Compound  Symmetry  System  Method  Remark  Result
CoHf2F11  Ibam  -  ML-r2SCAN+U shifted to the HSE06 gap  -  direct absorption coefficient at 589 nm 0.0 per μm
Bi₄Ca₃O  P2₁/c  -  ML-r2SCAN+rVV10  -  Young's modulus 37.8 GPa
BaLu2CuO5  P4/mbm  -  ML-r2SCAN  -  ab-plane effective electron mass 14.4 mₑ
Sn₈NiFe₇Ga₁₆  C2/m  -  ML-r2SCAN  -  binding energy per atom relative to free atoms (SOC included) 3.26 eV per atom
Sn₈Ba₁₃Si₆As₂₂  I4̄2m  -  ML-r2SCAN+SOC  -  valence-band spin-splitting constant 0.1452 eV Å
WY₅  Cm  -  ML-r2SCAN  -  resistivity × MFP, worst axis 61 ×10⁻¹⁶ Ω m²
C₈H₄CuN₄NiIn₄  P4̄m2  -  ML-r2SCAN+rVV10  -  interband contribution to ε_2 at 0.75 eV 5.3
SrAl2GeO6  C2/c  -  ML-HSE06  -  α_el 11.9 Å³ per formula unit
BTaO4  C2  -  ML-r2SCAN shifted to the HSE06 gap+SOC  -  constringence 34.4
Ca9Al2In4Sb12  Cmc21  -  ML-r2SCAN shifted to the HSE06 gap  -  birefringence Δn at long wavelengths 0.116
Y2Pd4CuPt3  P-4m2  -  ML-r2SCAN  -  imaginary permittivity ε″ at 633 nm 20.9
IrNiTbAs₂  P4/nmm  -  ML-r2SCAN  -  reflectivity at 633 nm 46.4 %
InTi4S8  F-43m  -  ML-r2SCAN  -  resistivity–mean free path product (ρλ) 186 ×10⁻¹⁶ Ω m²
La₆Sb₂PTe₃  C2/m  -  ML-r2SCAN+rVV10  -  width of the energy range where the principal components of Re ε differ in sign 0.000 eV
Fe₆V₂TiN₃  P4/mmm  -  ML-r2SCAN  -  mean interband ε″ (800–2500 nm) 35.1
Co₅NiZnO₁₂  P1  -  ML-r2SCAN+U+rVV10  -  stiffness coefficient c13 35 GPa
SnCs₂GeS₄  P1  -  ML-r2SCAN+rVV10 shifted to the HSE06 gap  -  index of refraction along c at a wavelength of 589 nm 2.25
BiNd₉O₁₅  P1̄  -  ML-r2SCAN  4f moments left out  magnetic moment 0.000 μB/atom
TaSr₂Te₃N  Cmcm  -  ML-r2SCAN  -  m_e* along c 0.46 mₑ
ReK₃Cs₂O₆  C2/m  -  ML-r2SCAN shifted to the HSE06 gap  -  photon energy hν at the 10 per micron onset of direct absorption 4.06 eV
Co₄B₉Mo₂Ru  P3m1  -  ML-r2SCAN  -  crystallographic density D_x 7.66 g/cm3
Y₃Tl₃Ge₂Pt₂  P4̄2m  -  ML-r2SCAN  -  shear wave velocity 1.74 km s⁻¹
NiV11S6H2  Ccce  -  ML-PBEsol  -  largest atomic magnetic moment 0.52 Bohr magnetons
Ti2SnO5  C2/m  at 300 K  ML-r2SCAN  -  median mean free path of heat-carrying phonons 4.7 nm